Surrogate-model predictions for known or invented materials (not calculations).

[ML-r²SCAN] B8Mo3 (C2/m): imaginary part of the interband dielectric function at 0.75 eV = 40.0
[ML-r²SCAN] Ag8Rh (I4/mmm): imaginary part of the interband dielectric function at 0.75 eV = 46.2
[ML-r²SCAN] SrIrGe2 (Cmcm): imaginary part of the interband dielectric function at 0.75 eV = 32.8
[ML-r²SCAN] HfRhTa2 (P4/mmm): imaginary part of the interband dielectric function at 0.75 eV = 58
[ML-r²SCAN] Sc6ZnSi2 (Immm): imaginary part of the interband dielectric function at 0.75 eV = 39.8
[ML-r²SCAN] Ti6Zn5In (Cmmm): imaginary part of the interband dielectric function at 0.75 eV = 31.0
[ML-r²SCAN] AuPtSi3 (C2/m): imaginary part of the interband dielectric function at 0.75 eV = 25.4
[ML-r²SCAN] AlB2Mn5Ti2 (P4/mbm): imaginary part of the interband dielectric function at 0.75 eV = 39.4
[ML-r²SCAN] Hf5P (Cmmm): imaginary part of the interband dielectric function at 0.75 eV = 49.4
[ML-r2SCAN+rVV10] Ba2BiInP (P63mc): imaginary part of the interband dielectric function at 0.75 eV = 2.50
[ML-r²SCAN] AgSn2Y (P4/mmm): imaginary part of the interband dielectric function at 0.75 eV = 49.7
[ML-r2SCAN+rVV10] AuCa2CuP2 (P-6m2): imaginary part of the interband dielectric function at 0.75 eV = 3.44
[ML-r2SCAN+rVV10] RhSiTe (P3m1): imaginary part of the interband dielectric function at 0.75 eV = 10.6
[ML-r²SCAN] Hf4Mn24Nb5Tc15 (R-3): imaginary part of the interband dielectric function at 0.75 eV = 61
[ML-r²SCAN] La3Cu4Al4 (Pmm2): imaginary part of the interband dielectric function at 0.75 eV = 47.0
[ML-r²SCAN] Au8Bi3La3Ni2Ta2 (Cm): imaginary part of the interband dielectric function at 0.75 eV = 33.2
[ML-r²SCAN] Ba3Au9In2 (Immm): imaginary part of the interband dielectric function at 0.75 eV = 49.8
[ML-r²SCAN] MoPt4V (P4/mmm): imaginary part of the interband dielectric function at 0.75 eV = 69
[ML-r²SCAN] IrNb4V5 (P4/mmm): imaginary part of the interband dielectric function at 0.75 eV = 68
[ML-r²SCAN] Ca3Ge2Zn3 (Cmcm): imaginary part of the interband dielectric function at 0.75 eV = 18.9
[ML-r²SCAN] La4Mg3AlAg4Pt3Rh (R3m): imaginary part of the interband dielectric function at 0.75 eV = 51.1
[ML-r²SCAN] Cu9TaTiV (Immm): imaginary part of the interband dielectric function at 0.75 eV = 44.7
[ML-r2SCAN+rVV10] La6GeTe2S3 (C2/m): imaginary part of the interband dielectric function at 0.75 eV = 18.4
[ML-r²SCAN] N2OsTc3 (P-6m2): imaginary part of the interband dielectric function at 0.75 eV = 33.3
[ML-r²SCAN] ThNiAl (Pbcm): imaginary part of the interband dielectric function at 0.75 eV = 54
[ML-r2SCAN+rVV10] Bi2RhZn (R3m): imaginary part of the interband dielectric function at 0.75 eV = 44.6
[ML-r2SCAN+rVV10] Au3Bi4Ca2Rh (P-4m2): imaginary part of the interband dielectric function at 0.75 eV = 42.0
[ML-r²SCAN] B2Ga2Ru2Ta6W (C2/m): imaginary part of the interband dielectric function at 0.75 eV = 36.1
[ML-r2SCAN+rVV10] KBaAg2Te4 (I4mm): imaginary part of the interband dielectric function at 0.75 eV = 5.6
[ML-r²SCAN] Sb3ScSe16Ti8 (P-1): imaginary part of the interband dielectric function at 0.75 eV = 17.8
[ML-r2SCAN+rVV10] Sr6MgZn4Bi11 (Cm): imaginary part of the interband dielectric function at 0.75 eV = 13.5
[ML-r²SCAN] In5Ni2Ti4 (P2/m): imaginary part of the interband dielectric function at 0.75 eV = 43.1